Surrogate-model predictions

Calculations on a defect pair of a B dopant on an Al site and a N dopant on an O site (B_Al–N_O) in α-Al₂O₃ [R3̄c] with surrogate HSE (remark: shallow levels aren't counted) yield a trap level Et − Ev (+4/+3) of 0.27 eV.

With estimated HSE, we obtain for Mo on Zn's site next to interstitial Zn in wurtzite ZnO [P63mc] (remark: shallow levels aren't counted) a trap level Et − Ev (+4/+3) of 0.87 eV.

With ML-estimated HSE, we obtain for a defect pair of an interstitial C atom and an interstitial Co atom (Cᵢ–Coᵢ) in diamond cubic Si (remark: shallow levels aren't counted) a trap level Et − Ev (+1/0) of 0.53 eV.

With surrogate HSE, we obtain for Cd on Hf's site next to Li on Hf's site in monoclinic HfO2 [P21/c] (remark: shallow levels aren't counted) a trap level Et − Ev (−3/−5) of 2.43 eV.

Calculations on a vacancy of C next to interstitial K in 3C-SiC [F-43m] with ML-predicted HSE (remark: shallow levels aren't counted) yield a trap level Et − Ev (+1/0) of 1.93 eV.

Calculations on Br on N's site next to a vacancy of N in wurtzite GaN [P63mc] with ML-estimated HSE (remark: shallow levels aren't counted) yield a trap level Et − Ev (+2/+1) of 2.21 eV.

Calculations on Ag on Si's site next to I on O's site in α-quartz SiO2 [P3221] with ML-estimated HSE (remark: shallow levels aren't counted) yield a trap level Et − Ev (+2/+1) of 1.05 eV.

With ML-estimated HSE, we obtain for a defect pair of a Be dopant on a Ga site and a Mn dopant on a Ga site (Be_Ga–Mn_Ga) in cubic GaAs (remark: shallow levels aren't counted) a trap level Et − Ev (0/−1) of 0.36 eV.

With surrogate HSE, we obtain for a defect pair of a Mn dopant on a Ga site and an interstitial Li atom (Mn_Ga–Liᵢ) in β-Ga₂O₃ [C2/m] (remark: shallow levels aren't counted) a trap level Et − Ev (+2/+1) of 1.26 eV.